Machine-learning estimates, not calculations

baddeleyite-type HfO2, Fe–vacancy defect pair (Fe(Hf)–V(O))
functional: estimated HSE06
binding energy of the complex (positive means attraction) for (Fe(Hf)–V(O))^{2-} from Fe(Hf)^{2-} + V(O)^{0}: 0.61 eV